In place of calculations or measurements, all entries below give a machine-learned model's estimate of what the named method would yield. Some random noise has been added.

For the interfacial segregation energy for the Bi (arsenic type)/Si(111) heterointerface hosting one Be atom in place of a host Si atom (remark: an idealized interface), the ML-estimated r2SCAN value is about -0.70 eV.
Modelling the W_i defect sitting between the ZrSi2 (C49) film and the SiGe(001) surface (remark: an idealized interface) with ML-estimated r2SCAN, one finds that the interfacial segregation energy is -2.1 eV.
Question: For Cl at an interstitial site placed at the Sb-on-Si(001) interface (remark: an idealized interface), what is the dopant segregation energy (positive if the dopant prefers the semiconductor interior to every interface site) in ML-estimated r2SCAN? Answer: -4.3 eV.
Estimated segregation energy (negative when the best interface site is more stable than a site inside the semiconductor) for an interstitial N atom at the amorphous TaYO4/Si(001) interface (remark: an idealized interface; a learned potential made the glass) (ML-estimated r2SCAN): about -1.2 eV.
Note on one H atom in an interstitial position at an interface site in the Lu3Si5 (AlB2 type with ordered vacancies)/Si(111) stack (remark: an idealized interface): segregation energy with ML-estimated r2SCAN is -1.14 eV.
The segregation energy per atom (most stable interface position minus a position inside the semiconductor) that ML-estimated r2SCAN assigns to Sn substituting for Ge at the boundary between Ge(001) and a film of NiSi (remark: an idealized interface) is -0.73 eV.
According to ML-estimated r2SCAN, the dopant segregation energy for the B_i defect at an interface site in the Ta2Si/Si(001) stack (remark: an idealized interface) equals about -3.6 eV.
Method: ML-estimated r2SCAN; property: best-site segregation energy (interface minus semiconductor interior); structure: N occupying one Ge site at the junction of Mo3Si (A15) and Ge(111) (remark: an idealized interface); value: -2.88 eV.
For Na on Si(110) with the Ti interstitial at the interface (remark: an idealized interface), the dopant segregation energy expected from ML-estimated r2SCAN is -1.0 eV.
ML-estimated r2SCAN predicts the interfacial dopant segregation energy for the Co_i defect at the plane of contact between amorphous Zr0.6Tm0.4O1.54N0.17 and Si(001) (remark: an idealized interface; a learned potential made the glass) to be -2.26 eV.
